Neural-network predictions for possibly hypothetical materials (not simulated directly).

Q: What does ML-r²SCAN give for LiAuPdAl (space group F-43m)?
A: The ρ(300 K) is 7 μΩ-cm.

Q: What does ML-r²SCAN give for Ca8Yb3Er (space group Cmce)?
A: The ρ(300 K) is 34 μΩ-cm.

Task: estimate the ML-r²SCAN result for Cr3In3Ag4Pt2 (space group P6/mmm).
Answer: ρ(300 K) 29 μΩ-cm

Task: estimate the ML-r²SCAN result for Sr3LaIn4 (space group C2/m).
Answer: ρ(300 K) 67 μΩ-cm

Task: estimate the ML-PBEsol result for Co3Au5 (space group P4/mmm).
Answer: ρ(300 K) 7 μΩ-cm

Task: estimate the ML-PBEsol with spin–orbit coupling result for SeTe3 (space group Pm-3m).
Answer: ρ(300 K) 16 μΩ-cm

Q: What does ML-PBEsol give for Ta2MoC3 (space group I4/mmm)?
A: The ρ(300 K) is 26 μΩ-cm.

Q: What does ML-r²SCAN give for Ba4AgAu3 (space group Pmm2)?
A: The ρ(300 K) is 35 μΩ-cm.